These calculated values have been blurred a little, so none is exact.

The pair binding energy for neutral pair from neutral constituents (isolated defects minus complex) for a Si$_{\mathrm{Hf}}$-Sc$_{\mathrm{Hf}}$ pair in monoclinic hafnium oxide (P2$_{1}$/c, monoclinic), according to approximate HSE06, is 0.50 eV.
At the approximate HSE06 level, the (-2/-3) CTL below the CBM for a F$_{\mathrm{i}}$-Li$_{\mathrm{Ga}}$ pair in wurtzite gallium nitride (remark: Li_Ga–F_i can rearrange into a lower defect) is about 1.06 eV.
The unrelaxed work of separation obtained with approximate r²SCAN for Y on amorphous Al2O3 (remark: a learned potential made the glass) is about 3.9 J/m2.
The upper limit of the migration energy for three-dimensional diffusion obtained with approximate r²SCAN for vanadium migration by the interstitial mechanism in ZnO (P63mc, wurtzite, charge +2, unpaired electrons: 3) (remark: In r2SCAN a form with the displaced host atom further from the guest, or the host further rearranged, lies up to 0.2 eV below the lowest compact form; At the lowest form or the saddle a carrier is only weakly bound, and spreads over much of the supercell) is 1.2 eV.
Applied to TiNBr on MoSe2 (remark: unreliable, as it has next to no gap), approximate r²SCAN+rVV10 with HSE06 band edges gives the E$_{c}$(TiNBr) - E$_{c}$(MoSe$_{2}$) as -1.22 eV.
Approximate HSE06 migration barrier along [0 1 0] for diffusion of the Hf$_{\mathrm{Ga}}$-Vac$_{\mathrm{Ga}}$ complex in β-gallium oxide (q = -2) (remark: r2SCAN's barrier changed by -0.35 eV from the smaller supercell to the larger, so it may not be converged in the cell's size): about 2.8 eV.
According to approximate r²SCAN, the (+1/0) CTL above the VBM for a Vac$_{\mathrm{O}}$-Vac$_{\mathrm{O}}$ pair in monoclinic hafnium oxide (P2$_{1}$/c, monoclinic) equals about 3.74 eV.
In the case of Si on Al's site next to interstitial N in wurtzite AlN (P63mc) (remark: the host may rearrange around Si_Al–N_i(-2)), the (0/-2) CTL above the VBM from approximate HSE06 is 4.57 eV.
If you need the segregation energy per defect for the Ru (20-21) grain boundary with substitutional S at the tight site, approximate r²SCAN gives about -1.0 eV.
When a Ti$_{\mathrm{Zr}}$-Hf$_{\mathrm{Zr}}$ pair in m-zirconia is treated with approximate r²SCAN, the lowest total energy found for defects 4.56 Å apart minus that of the nearest pair in the 0 charge state is about -0.13 eV.
The predicted E$_{v}$(Tm$_{2}$O$_{2}$S) - E$_{v}$(GaN) for P-3m1 Tm2O2S(0001) on F-43m GaN(111)A (remark: 4f levels left out), using approximate r²SCAN+rVV10 with HSE06 band edges, is 0.2 eV.
We consider boron occupying Ge or Si lattice sites at the interface of Si$_{0.75}$Ge$_{0.25}$ on (001)-oriented silicon (2D concentration of 1.69×10¹⁴ atoms per cm²) (remark: the alloy is an ordered stand-in), for which the approximate r²SCAN segregation energy from bulk Si is -0.12 eV.
The approximate HSE06 value of the pair binding energy for Fermi energy at the conduction band edge (isolated defects minus complex) for a N$_{\mathrm{i}}$-F$_{\mathrm{O}}$ pair in baddeleyite-type hafnium oxide (remark: F_O–N_i(-2) can rearrange into a lower defect; F_O–N_i can rearrange into a lower defect; N_i(-3) can rearrange into a lower defect; the host may rearrange around N_i(-3); N_i can rearrange into a lower defect) is about 1.5 eV.
The table lists the approximate r²SCAN most negative segregation energy for Hf in Pt at 550 K as about -0.34 eV.
If approximate r²SCAN is used for P replacing As at the interface between In$_{0.5}$Al$_{0.5}$As and the In$_{0.5}$Ga$_{0.5}$As(001) substrate (2D concentration of 1.44×10¹⁴ atoms per cm²), the resulting E(solute at interface) − E(solute in bulk In$_{0.5}$Al$_{0.5}$As) is 0.08 eV.
Property: pair binding energy for neutral pair from neutral constituents (isolated defects minus complex); system: a Mg$_{\mathrm{Hf}}$-Ga$_{\mathrm{Hf}}$ pair in monoclinic HZO (Pc, monoclinic, alloy with ordered site occupancy) (remark: the host may rearrange around Ga_Hf–Mg_Hf(0); the host may rearrange around Mg_Hf(0)); approximate HSE06 value: 1.40 eV.
At the approximate r²SCAN+rVV10 level, the unrelaxed work of separation W$_{sep}$ for a RuO$_{2}$(110) contact to ML h-BN is 0.14 J/m2.
If approximate HSE06 is used for diffusion of the N$_{\mathrm{As}}$-Vac$_{\mathrm{As}}$ complex in zinc-blende gallium arsenide (q = +1), the resulting max. E$_{TS}$ over solute jumps is about 2.7 eV.
